- bilayer CdIn2Te4 (group 186): ML-r2SCAN+rVV10 (remark: this method failed a lab check) ideal work of separation 0.27 J m-2
- bilayer Td-NbTe2: ML-r2SCAN+rVV10 (remark: this method failed a lab check) ideal work of separation 0.45 J m-2